Machine-learning estimates, not calculations

* P4/nmm ThOS(001) on P41212 MgAs4(100): ML-r²SCAN+rVV10 ideal work of separation (W_sep) 0.28 J/m^2
* nickel arsenide (101̄0)/trigonal silica(101̄0) interface: ML-r²SCAN+rVV10 (remark: this method failed a lab check: work of separation) ideal work of separation (W_sep) 1.51 J/m^2
* Fm-3m InTe(111) on Pm-3m ScPt3(110): ML-r²SCAN+rVV10 ideal work of separation (W_sep) 2.66 J/m^2
* interface between potassium(110) and scandium diboride (101̄1) (aluminium diboride type): ML-r²SCAN+rVV10 (remark: this method has passed no lab check, and failed one on pairs that react) separation work 0.86 J/m^2
* molybdenum phosphide (101̄1)/titanium diantimonide (101) interface: ML-r²SCAN+rVV10 ideal work of separation (W_sep) 2.76 J/m^2
* Fm-3m SrF2(110) on Pn-3m Cu2O(110): ML-r²SCAN+rVV10 ideal work of separation (W_sep) 1.01 J/m^2
* sodium sulfide (110)/nickel bromide (0001) interface: ML-r²SCAN+rVV10 ideal work of separation (W_sep) 0.26 J/m^2
* Ru₂B₃(101̄1)/tin(101) interface: ML-r²SCAN+rVV10 ideal work of separation (W_sep) 2.44 J/m^2
* calcium orthostannate (010)/yttrium oxyfluoride (0001) interface: ML-r²SCAN+rVV10 ideal work of separation (W_sep) 0.94 J/m^2
* TiN(001) on Ca-ended CaTiO3(010) (orthorhombic perovskite structure): ML-r²SCAN+rVV10 (remark: this method failed a lab check: a work of adhesion's change between two substrates) separation work 0.95 J/m^2
* R-3c LaCuO3(01-12) on Pnnm FeP2(101): ML-r²SCAN+rVV10 (remark: this method failed a lab check: work of separation) ideal work of separation (W_sep) 3.99 J/m^2
* Nb₃Au(111)/rubidium hexachlorostannate (111) interface: ML-r²SCAN+rVV10 (remark: this method failed a lab check: work of separation) ideal work of separation (W_sep) 1.77 J/m^2
* I4/mmm VNi3(001) on Fm-3m Au(111): ML-r²SCAN+rVV10 ideal work of separation (W_sep) 3.74 J/m^2
* niobium carbide (100)/Cu₂CdSiS₄(010) interface: ML-r²SCAN+rVV10 (remark: this method failed a lab check: work of separation) ideal work of separation (W_sep) 0.9 J/m^2
* silver bromide (100)/cesium auride (100) interface: ML-r²SCAN+rVV10 ideal work of separation (W_sep) 0.63 J/m^2
* CuAl(112̄)/LuNiSb(110) interface: ML-r²SCAN+rVV10 (remark: this method failed a lab check: work of separation) ideal work of separation (W_sep) 2.45 J/m^2